Calculated results with some random noise added

Q: What does approximate HSE06 give for Bi_Si-Bi_Si in silicon (Si)?
A: The binding energy of the complex (positive if bound) for (Bi_Si–Bi_Si)• from Bi_Si× + Bi_Si• is 0.07 eV.

Task: estimate the approximate HSE06 result for Ti_Ga-Zn_Ga in beta-gallium(III) oxide in No. 12.
Answer: binding energy of the complex (positive if bound) for (Ti_Ga–Zn_Ga)•• from Ti_Ga• + Zn_Ga• -0.06 eV

Task: estimate the approximate HSE06 result for Mg_Si-N_O in α-quartz silica in No. 154 (remark: Mg_Si–N_O can rearrange into a lower defect).
Answer: binding energy of the complex (positive if bound) for (Mg_Si–N_O)′ from Mg_Si′ + N_O× 1.39 eV

Q: What does approximate HSE06 give for N_P-N_P in gallium phosphide (GaP)?
A: The binding energy of the complex (positive if bound) for EF at the VBM is -0.33 eV.

Task: estimate the approximate HSE06 result for Hf_Al-Hf_Al in rhombohedral perovskite LAO (remark: the host may rearrange around Hf_Al–Hf_Al(0)).
Answer: binding energy of the complex (positive if bound) for neutral pair from neutral constituents 0.08 eV

Task: estimate the approximate HSE06 result for Sn_Ga-Zn_Ga in monoclinic IGZO (InGaZnO4) in No. 10 (alloy with ordered site occupancy).
Answer: binding energy of the complex (positive if bound) for (Sn_Ga–Zn_Ga)× from Sn_Ga• + Zn_Ga′ 1.36 eV

Q: What does approximate HSE06 give for Ti_Hf-V_O in orthorhombic hafnia (HfO2) in No. 29 (remark: the host may rearrange around Ti_Hf(+2))?
A: The binding energy of the complex (positive if bound) for Fermi level at the host's own trapped hole's level is 0.31 eV.

Task: estimate the approximate HSE06 result for N_Se-V_Se in zinc selenide (ZnSe).
Answer: binding energy of the complex (positive if bound) for EF at midgap 1.28 eV

Task: estimate the approximate HSE06 result for a complex of a chlorine dopant on a carbon site and a vanadium dopant on a silicon site in 4H-silicon carbide in No. 186.
Answer: binding energy of the complex (positive if bound) for (Cl_C–vanadium_Si)• from Cl_C•• + vanadium_Si′ 2.36 eV

Q: What does approximate HSE06 give for Ca_Al-Zn_Al in α-aluminum oxide in No. 167?
A: The binding energy of the complex (positive if bound) for (Ca_Al–Zn_Al)′ from Ca_Al′ + Zn_Al× is 0.16 eV.

Task: estimate the approximate HSE06 result for Hf on Si's site next to Hf on Si's site in beta-Si3N4 in P63/m (remark: some electrons of Hf_Si–Hf_Si(-3) may be the host's own; some electrons of Hf_Si(-2) may be the host's own).
Answer: binding energy of the complex (positive if bound) for (Hf_Si–Hf_Si)′′′ from Hf_Si′′ + Hf_Si′ 0.06 eV

Task: estimate the approximate HSE06 result for Al on Ga's site next to Cd on Ga's site in wurtzite GaN in P63mc.
Answer: binding energy of the complex (positive if bound) for (Al_Ga–Cd_Ga)′ from Al_Ga× + Cd_Ga′ -0.03 eV

Q: What does approximate HSE06 give for Al_Mg-V_O in magnesium oxide (MgO)?
A: The binding energy of the complex (positive if bound) for neutral pair from neutral constituents is -0.06 eV.

Q: What does approximate HSE06 give for C_i-H_i in cubic carbon (C) in No. 227?
A: The binding energy of the complex (positive if bound) for EF at midgap is 4.08 eV.

Task: estimate the approximate HSE06 result for Al on Zr's site next to N on O's site in monoclinic ZrO2 in P21/c (remark: Al_Zr–N_O(+6) has rearranged away from the named sites; Al_Zr–N_O(+6) may not be converged; the host may rearrange around Al_Zr(+1)).
Answer: binding energy of the complex (positive if bound) for (Al_Zr–N_O)•••••• from Al_Zr• + N_O••••• 3.19 eV

Q: What does approximate HSE06 give for B_Ga-Mg_Ga in gallium arsenide (GaAs)?
A: The binding energy of the complex (positive if bound) for neutral pair from neutral constituents is -0.66 eV.

Q: What does approximate HSE06 give for V_O-V_O in cubic scandia in No. 206?
A: The binding energy of the complex (positive if bound) for (V_O–V_O)• from V_O× + V_O• is 0.52 eV.